| Crystal | Symmetry | Case | Functional | Remark | Charge-state transition level (0/1−) referenced to the VBM [eV] |
|---|---|---|---|---|---|
| tetragonal chalcocite (dicopper sulfide) | - | N dopant on a S site | ML-r2SCAN with HSE06 band edges | further charges may be stable | 0.15 |
| Ag2BeSiS4 | I-4 | S-on-Si antisite | ML-r2SCAN with HSE06 band edges | further charges may be stable | 1.56 |
| Cd7Cr22S40 | C2 | P on Cr's site | ML-r2SCAN with HSE06 band edges | further charges may be stable | 1.44 |
| GaLa2As3 | Cc | As-on-La antisite | ML-r2SCAN with HSE06 band edges | further charges may be stable | 0.73 |
| Ba8TiPt7S8O48 | R3 | Pt vacancy | ML-r2SCAN with HSE06 band edges | further charges may be stable | 1.09 |
| β-tellurium(VI) oxide | - | N dopant on a Te site | ML-DD-RSH-CAM | further charges may be stable | 2.86 |
| Ba2NaLi3Y2As4O2 | R-3m | W dopant on an As site | ML-DFT-HSE06 | further charges may be stable | 0.81 |
| CaAgTlTe3 | P21/m | Ca-on-Tl antisite | ML-DFT-HSE06 | further charges may be stable | 0.68 |
| ruthenium diphosphide | Pnnm | Ge dopant on a P site | ML-DFT-HSE06 | further charges may be stable | 0.26 |
| BaSiSe2S | Pnma | Si vacancy | ML-r2SCAN+rVV10 with HSE06 band edges | further charges may be stable | 1.58 |
| In2AlN3 | Cmc21 | Mg dopant on an In site | ML-r2SCAN with HSE06 band edges | further charges may be stable | 0.37 |
| Ag2CdSiTe4 | I-42m | Li on Cd's site | ML-DFT-HSE06 | further charges may be stable | 0.05 |
| LiTa3O8 | C2/c | H in an interstitial position | ML-DD-RSH-CAM | further charges may be stable | 5.74 |
| Sr3Mg2Cu2As4 | P-3m1 | Co dopant on a Mg site | ML-DFT-HSE06 | further charges may be stable | 0.52 |
| KAuSe | Cmcm | N dopant on a Se site | ML-r2SCAN+rVV10 with HSE06 band edges | further charges may be stable | 1.73 |
| beta-strontium monoaluminate | P63 | Mg dopant on an Al site | ML-r2SCAN with HSE06 band edges | further charges may be stable | 1.67 |
| SrTiN2 | P4/nmm | Y dopant on a Sr site | ML-DFT-HSE06 | further charges may be stable | 2.41 |
| La2Y2NO7 | P31c | O interstitial | ML-r2SCAN with HSE06 band edges | further charges may be stable | 0.98 |
| Sr3Rh2PbF18 | P3m1 | Co dopant on a Rh site | ML-DD-RSH-CAM | further charges may be stable | 3.29 |
| KNi2Se3 | R-3m | K vacancy | ML-r2SCAN with HSE06 band edges | further charges may be stable | 0.19 |
| titanium(IV) oxide | P21/c | Nb dopant on a Ti site | ML-r2SCAN with HSE06 band edges | further charges may be stable | 3.68 |
| magnesium monoxide | - | C dopant on an O site | ML-r2SCAN with HSE06 band edges | further charges may be stable | 3.79 |
| Ag2InGaO4 | P-3m1 | N dopant on an O site | ML-r2SCAN with HSE06 band edges | further charges may be stable | 0.79 |
| K3NbSe4 | Pnma | F dopant on a Se site | ML-r2SCAN+rVV10 with HSE06 band edges | further charges may be stable | 2.58 |